Crystal & Symmetry & Theory & Refractive index at long wavelengths \\
\hline
Ba12H8AgN3O3S & P-1 & ML-r²SCAN+rVV10 shifted to the HSE06 gap & 2.18 \\
rhombohedral Co$_3$TaS$_4$ & R3m & ML-r²SCAN+rVV10 shifted to the HSE06 gap & 3.08 \\
BaCaMgAs2 & Cmc21 & ML-r²SCAN+rVV10 shifted to the HSE06 gap & 2.85 \\
BaGeRhO6 & P-31c & ML-r²SCAN shifted to the HSE06 gap & 2.55 \\
Te9H16As3O2P & P21 & ML-r²SCAN+rVV10 shifted to the HSE06 gap & 2.63 \\
rhombohedral Cs$_3$Y$_3$ZrTe$_8$ & R$\bar{3}$m & ML-r²SCAN+rVV10 shifted to the HSE06 gap & 2.58 \\
Pb7Re4O19 & C2/m & ML-r²SCAN shifted to the HSE06 gap & 2.84 \\
triclinic SrMgTiO$_4$ & P$\bar{1}$ & ML-r²SCAN shifted to the HSE06 gap & 1.78 \\